{"formula": "As6Sb12P15Se67 glass (at.%)", "xc": "ML-r2SCAN+rVV10", "remark": "a learned potential made the glass", "ρ [g/cm3]": 4.36}
{"formula": "Sn6Te5Se", "sg": "#12", "xc": "ML-r2SCAN+rVV10", "formation energy from the elements [eV atom⁻¹]": -0.30}
{"formula": "Sb(0001)/ZrSe2 monolayer junction", "xc": "ML-r2SCAN+rVV10 with HSE06 band edges", "remark": "this method failed a lab check", "Φ_Bn [eV]": 0.21}
{"formula": "Ni3Zn in contact with a-Al2O3, with 7 O/nm² at the interface", "xc": "ML-DFT (r2SCAN)", "remark": "a learned potential made the glass", "unrelaxed W_ad [J/m²]": 2.40}